Estimates, from a fitted model

B6AsS5Cl / ML-estimated band gap / 3.33 eV
Pm-3n RhZr3 / ML-estimated Debye temperature / 203 K
O0.16S0.84 / ML-estimated formation energy / -0.32 eV/atom
GaPt2S6Sb / ML-estimated highest Γ-point phonon frequency / 12.2 THz